Within ML-r2SCAN+rVV10, the (010) surface of orthorhombic RuNi2FeZn4Sc6 (Imm2, orthorhombic) is found to have an E_surf of 1.7 J/m^2.
Within ML-r2SCAN+rVV10 with HSE06 band edges, NiAl(110) on MgTiO3(10−14) (ilmenite structure) is found to have an n-SBH of 1.0 eV.
The (101) surface of tetragonal Sn12Ge4Bi7As (I4mm, tetragonal) was studied in ML-r2SCAN meta-GGA, where its work function φ equals 4.3 eV.
Within ML-HSE06 hybrid DFT, the point defect Co_{Ge} in cubic germanium nitride (Fd-3m, cubic) (remark: further charges may be stable) is found to have a transition level ε(0/-1) measured from the VBM of 1.0 eV.
Within ML-HSE06 hybrid DFT, triclinic H12O4SnHfF12 (P-1, triclinic) is found to have a predicted energy gap of 8.2 eV.
the In0.3125Ga0.6875As0.75P0.25/Al0.375Ga0.625P0.6875Sb0.3125 heterojunction (substrate: GaAs(001)) was studied in ML-HSE06+SOC (remark: this method failed a lab check), where its conduction band lineup (Al0.375Ga0.625P0.6875Sb0.3125 measured from In0.3125Ga0.6875As0.75P0.25) equals 0.4 eV.
Within ML-HSE06 hybrid DFT, cubic Pb4Zn3YO12 (Im-3, cubic) is found to have a predicted energy gap of 0.0 eV.
Within ML-r2SCAN+rVV10, monolayer GaTe on ZrC(100) is found to have an unrelaxed work of separation W_sep of 0.4 J/m^2.
Within ML-r2SCAN+rVV10, amorphous Ni69Si21La10 oxide (remark: a learned potential made the glass) is found to have a dens. of 4.9 g/cc.
Within ML-r2SCAN+D4, the (11-3) surface of HfTeSe4 (P2/m) is found to have an IP of 5.7 eV.
Within ML-r2SCAN+U, triclinic CrMgY2O6 (P-1, triclinic) is found to have a predicted energy gap of 0.9 eV.
The (100) surface of monoclinic praseodymium(III) oxide (C2/m, monoclinic) (from the bulk band edges) was studied in ML-r2SCAN meta-GGA (remark: 4f levels left out), where its IP equals 5.2 eV.